Neural-network predictions for real and hypothetical materials:

At the ML model of the study of a defect (r²SCAN, against HSE06's band edges) level, the point defect Mg_i in ordered In1.5Al0.5O3 (R-3) (remark: further charges may be stable) shows a defect formation enthalpy at mid-gap E_F under the growth conditions most favourable to the defect of 0.50 eV.
According to ML-RPBE, a (01-18) slab of Ca21HfB9 (R-3m) has a CO adsorption energy (RPBE) of -1.64 eV.